# Output of a DFT surrogate for real and hypothetical materials (not calculations)

Crystal	Space group	Method	Electron effective mass m* [m0]
KTlSe2O8	P-3, no. 147	ML-DFT (r2SCAN)	0.72
Na4NiSeO6	C2, no. 5	ML-r2SCAN+U	0.51
MnPoW7O25	Cmm2	ML-r2SCAN+U	0.91
Rb2Cs2TeSe	P4mm, no. 99	ML-r2SCAN+rVV10	0.32
monazite-type holmium phosphate	-	ML-DFT (r2SCAN)	1.13
Cd4TeSe2S	I-42m, no. 121	ML-r2SCAN+rVV10	0.114
Sr3SnTe4	Cmmm, no. 65	ML-r2SCAN+rVV10	0.33
K3NaPu2S6	I4/m, no. 87	ML-r2SCAN+rVV10	11.5
C16H12Cl3NO4	P-1, no. 2	ML-r2SCAN+rVV10	9.1
Cs3Er2NO6	R-3, no. 148	ML-DFT (r2SCAN)	5.1
Ba4Ca8Sb3Cl15	P2_1, no. 4	ML-r2SCAN+rVV10	0.83
Gd-211 (Gd211)	-	ML-DFT (r2SCAN)	12.0